{"formula": "LuAg2In", "sg": "No. 225", "xc": "ML-r²SCAN", "mean imaginary part of the interband dielectric function from 800 to 2500 nm": 19.3}
{"formula": "In0.125Ga0.875As0.625P0.375/Ge0.28125Si0.71875 heterojunction on a (001) Si0.75Ge0.25 substrate", "xc": "ML-HSE06 with spin–orbit coupling", "predicted energy gap of Si0.71875Ge0.28125 [eV]": 1.05}